Surrogate-model predictions

estimated r²SCAN+rVV10 run on Fd-3m TiW(111) [bcc (111)] on P-3m1 Ni2In3(01-11) finished: work of separation = 3.13 J/m²